Output of a DFT surrogate for materials that may not exist (not first-principles results).

Calculations on Fe3Te8 (R-3, rhombohedral) with ML-r²SCAN yield a FM stabilisation energy against the most favourable competing order of -28 meV per magnetic atom.
With ML-r²SCAN, we obtain for VFeSi4 (P6_222, hexagonal) a FM stabilisation energy against the most favourable competing order of 1 meV per magnetic atom.